Approximate values from a learned model (not first-principles results):

- Ga1 In2 Sc9 (space group P4/mmm): ML-DFT-r2SCAN shear modulus 43.9 GPa
- LaSc9In2O18 (space group Cmce): ML-DFT-r2SCAN shear modulus 70 GPa
- Mo1 O4 Zn1 (space group P1̄): ML-DFT-r2SCAN shear modulus 27.6 GPa
- Hg1 Rb1 Sb1 Se3 (space group P2₁/c): ML-r²SCAN+rVV10 shear modulus 10.1 GPa
- Ag1 Ca8 O32 Ti23 (space group P4/mmm): ML-DFT-r2SCAN shear modulus 103 GPa
- Au2 Hf3 In3 (space group P6̄2m): ML-DFT-r2SCAN shear modulus 52 GPa
- B5 In6 Ir8 Pd1 (space group P4₂/m): ML-DFT-r2SCAN shear modulus 73 GPa
- C₆H₁₀O (space group P2₁2₁2₁): ML-DFT-r2SCAN shear modulus 4.86 GPa
- Ca3 Pd2 Si3 (space group Cmcm): ML-DFT-r2SCAN shear modulus 37.5 GPa
- O6 Sr1 Te1 Ti1 (space group R3m): ML-DFT-r2SCAN shear modulus 47.6 GPa
- Cs2Ni9Se18Br7 (space group P-4m2): ML-DFT-r2SCAN shear modulus 13.9 GPa
- Be1 Co1 O12 V4 (space group P2₁): ML-r²SCAN+U shear modulus 31.9 GPa
- Cs1 N3 Zr2 (space group P6̄m2): ML-DFT-PBEsol shear modulus 69 GPa
- PbMgCdO4 (space group Imma): ML-r²SCAN+rVV10 shear modulus 44.2 GPa
- SrFe(SeO3)2 (space group P21/c): ML-r²SCAN+U shear modulus 23.7 GPa
- Ag1 Au4 Ca3 (space group P4/mmm): ML-DFT-r2SCAN shear modulus 21.2 GPa